Throughout this document, values are a machine-learned model's estimates of what the named functional would produce, not calculations or measurements. Some random noise has been added.

Estimated Eb (neutral pair from neutral constituents, isolated defects minus complex) for Ba on Ge's site next to Zr on Ge's site in diamond-cubic Ge (Fd-3m) (ML-estimated HSE06): about 2.3 eV.
Turning to the vacancy–Mn complex (Va_Ge–Mn_i) in diamond-cubic germanium, the ML-estimated HSE06 binding energy (positive if they attract) (between neutral defects) amounts to 3.3 eV.
We report the ML-estimated HSE06 complex binding energy (energy cost of separating the pair) for neutral defects for a pair made of selenium at the germanium position and tungsten at the germanium position in zinc-blende Si₀.₅Ge₀.₅ (ordered mixed crystal) as about 1.6 eV.
For interstitial vanadium paired with a substitutional vanadium dopant in Si (silicon), ML-estimated HSE06 gives the Eb for neutral defects (energy cost of separating the pair) as 2.4 eV.
The ML-estimated HSE06 number for the total neutral-cluster binding energy of the SnIn2V cluster in Si is 4.0 eV.
Result for the complex formed when a single Pt interstitial joins a vacant site bordered by four Se in substitutional positions in α-germanium, ML-estimated HSE06 level, interstitial detachment energy (cost of moving the added interstitial far from the cluster, all species neutral): 1.8 eV.
The short answer is that the ML-estimated HSE06 total cluster binding energy for a vacancy decorated with three Si and one N on adjacent substitutional sites in diamond-cubic Ge (Fd-3m) (remark: all defects neutral) is about 1.3 eV.
What does ML-estimated HSE06 give for the binding energy (positive if they attract) (between neutral defects) of substitutional vanadium neighboring interstitial Co in Si? about 1.40 eV.
Entry for a pair made of Ge on a lattice site and Fe in an interstitial position in Si: ML-estimated HSE06 association energy for neutral pair from neutral constituents (energy cost of separating the pair) = about 0.18 eV.
For Ag in an interstitial position next to a substitutional Cd dopant in silicon-I, the binding energy E_b (energy cost of separating the pair) for neutral defects expected from ML-estimated HSE06 is 1.88 eV.
For the complex formed when an extra O atom between lattice sites joins the vacancy-centred In2V cluster in diamond cubic Si (Fd-3m), the interstitial trapping energy (energy before capture minus energy after, neutral charge states throughout) expected from ML-estimated HSE06 is 2.06 eV.
ML-estimated HSE06 | the Li_i defect held at a vacancy with three C on neighbouring lattice sites in diamond-cubic Ge (Fd-3m) (remark: all defects neutral) | interstitial-to-cluster binding energy | 2.6 eV
